Machine-learning estimates, not calculations

Q: What does ML-estimated r²SCAN+rVV10 give for the barium zincate (0001)/cesium chloride (110) interface?
A: The ideal work of separation is 0.5 J/m2.

Task: estimate the ML-estimated r²SCAN+rVV10 result for the copper (111)/calcium oxide (110) interface (remark: this method failed a lab check: a work of adhesion's change between two substrates).
Answer: ideal work of separation 1.42 J/m2

Q: What does ML-estimated r²SCAN+rVV10 give for R-3m CuRhO2(01-12) on F-43m GaSb(100)?
A: The ideal work of separation is 1.35 J/m2.

Task: estimate the ML-estimated r²SCAN+rVV10 result for the platinum (110)/lead telluride (111) interface (remark: this method failed a lab check: work of separation).
Answer: ideal work of separation 2.24 J/m2

Task: estimate the ML-estimated r²SCAN+rVV10 result for Cmcm ScSi(010) on I-42d ZnGeAs2(110) (remark: this method failed a lab check: work of separation).
Answer: ideal work of separation 1.62 J/m2

Q: What does ML-estimated r²SCAN+rVV10 give for the Nb5Se4 (110)/zinc (0001) interface?
A: The ideal work of separation is 1.03 J/m2.

Q: What does ML-estimated r²SCAN+rVV10 give for the V8N (110)/Mg3Nb6O11 (01-12) interface (remark: this method failed a lab check: work of separation)?
A: The ideal work of separation is 3.67 J/m2.

Task: estimate the ML-estimated r²SCAN+rVV10 result for the trinickel silicide (111)/tantalum digermanide (0001) interface.
Answer: ideal work of separation 4.09 J/m2